Learned estimates of DFT results for known or invented materials (not simulated directly):

We ran ML-DFT-HSE06 on ZnYb2Ge2 in P4/mbm, no. 127 and found that its predicted band gap is 0.00 eV.

When Bi2AuRb2Cs3 in R-3m, no. 166 is calculated with ML-DFT-HSE06, the predicted band gap is 1.19 eV.

When TiSe2S in P21/m, no. 11 is calculated with ML-G0W0 with spin-orbit coupling, the predicted band gap is 0.80 eV.

We ran ML-DFT-HSE06 on YHfTaO6 in P42nm and found that its predicted band gap is 5.31 eV.

We ran ML-DFT-HSE06 on Pd2Au3Bi4 in C2/m and found that its predicted band gap is 0.00 eV.

We ran ML-HSEsol on SnCd7Ag16Si8Se24O8 in Cm, no. 8 and found that its predicted band gap is 1.21 eV.

We ran ML-DFT-HSE06 on GaPtBaSi2 in I4mm, no. 107 and found that its predicted band gap is 0.00 eV.

When BiAgTeS in P63mc, no. 186 is calculated with ML-GW (G0W0@r²SCAN), the predicted band gap is 1.01 eV.

We ran ML-DFT-HSE06 on KHfO5V in C2/c, no. 15 and found that its predicted band gap is 4.23 eV.

When SnGa4LaSr4O15 in Cm, no. 8 is calculated with ML-DFT-HSE06, the predicted band gap is 0.27 eV.

We ran ML-DFT-HSE06 on MnPb2Rb3F9 in P-3m1, no. 164 and found that its predicted band gap is 4.39 eV.

We ran ML-DFT-HSE06 on AgMoIn26As26 in R3m and found that its predicted band gap is 0.00 eV.

We ran ML-DFT-HSE06 on Ga4BaO7 in P63/m, no. 176 and found that its predicted band gap is 4.84 eV.

We ran ML-DFT-HSE06 on Mg6TlNaS8 in Fm-3m, no. 225 and found that its predicted band gap is 1.75 eV.

When Cd12Zn3Te10S5 in R3m, no. 160 is calculated with ML-GW (G0W0@HSE06), the predicted band gap is 1.51 eV.

When Ba6Na3Y2Al5O18 in P21 is calculated with ML-DFT-HSE06, the predicted band gap is 5.51 eV.

We ran ML-DFT-HSE06 on RuZrTaSe in P4/nmm, no. 129 and found that its predicted band gap is 0.00 eV.

When IrK4O5 in P-1, no. 2 is calculated with ML-DFT-HSE06, the predicted band gap is 2.08 eV.

We ran ML-DFT-HSE06 on C8H6O5Zn in C2/c and found that its predicted band gap is 4.49 eV.

When InPt8Li15H16F64 in C2, no. 5 is calculated with ML-DFT-HSE06, the predicted band gap is 3.78 eV.

When GaSrSbO5 in C2/c, no. 15 is calculated with ML-DFT-HSE06, the predicted band gap is 4.12 eV.

We ran ML-DFT-HSE06 on AgSbTe3 in P-1 and found that its predicted band gap is 0.05 eV.

When MoCrN2 in P-3m1, no. 164 is calculated with ML-DFT-HSE06, the predicted band gap is 0.00 eV.

We ran ML-DFT-HSE06 on Am2PuRbK2F12 in Fmm2, no. 42 and found that its predicted band gap is 2.39 eV.